Predictions of a model fitted to DFT for materials that may not exist (not calculations):

ML-r2SCAN run on cubic ZnZr4W (space group #216) finished: predicted band gap Eg = 0.00 eV